Estimated by a model fitted to DFT

When C hopping via vacancies in GaAs in F-43m (zinc-blende, on As's site, paired with a vacancy of As, charge -2) is calculated with ML-predicted HSE06, the activation energy for migration is 2.38 eV.
When the O monovacancy in the first coordination shell of Se at a site normally held by O in rock-salt MgO is calculated with ML-estimated HSE06, the defect-pair binding energy for Se_O(0) + v_O(+1) → Se_O–v_O(+1) is 0.51 eV.
We ran ML-HSE06 on Cl on Te's site next to interstitial N in zinc-blende CdTe and found that its reaction energy gain for Cl_Te(+1) + N_i(0) → Cl_Te–N_i(+1) is 0.52 eV.
We ran ML-predicted r2SCAN on Ni interstitial with charge +3 in Y3Al5O12 in Ia-3d (garnet) and found that its diffusion barrier is 0.96 eV.
We ran ML-predicted HSE06 on Zn substituting for Si as a nearest neighbour of one Ag atom in place of a host Si atom in silicon and found that its charge-conserving binding energy for Ag_Si(0) + Zn_Si(0) → Ag_Si–Zn_Si(0) is 1.8 eV.
When Sn occupying one Ge site paired with In at a site normally held by Ge at nearest-neighbour distance in quartz-type GeO2 is calculated with ML-predicted HSE06 (remark: shallow levels aren't counted), the transition level above valence band (0/-1) is 1.43 eV.
We ran surrogate HSE06 on substitutional antimony on the yttrium sublattice paired with a silicon atom occupying an yttrium site in bixbyite Y2O3 and found that its binding energy in the neutral charge state is 1.03 eV.
When the Lu_Hf-N_i pair in monoclinic HfO2 is calculated with ML-estimated HSE06 (remark: shallow levels aren't counted), the distance of the 0/-1 level below the conduction band is 2.86 eV.
When a single Sn atom replacing Ti as a nearest neighbour of Nb substituting for Ti in antiferrodistortive SrTiO3 is calculated with estimated HSE06, the charge-neutral pair binding energy is -0.13 eV.
We ran surrogate HSE06 on the Br_O-Ni_i complex in rhombohedral LaAlO3 and found that its fixed-charge binding energy (q = +1) is 0.39 eV.
We ran surrogate r2SCAN on interstitial Cu atoms carrying total charge +2 in SiC (3C) and found that its migration barrier is 1.87 eV.
When a nearest-neighbor pair of interstitial hydrogen and calcium replacing a molybdenum atom in bulk 2H-MoS2 is calculated with surrogate HSE06, the binding energy (attraction positive) for Ca_Mo(-1) + H_i(+1) → Ca_Mo–H_i(0) is 1.14 eV.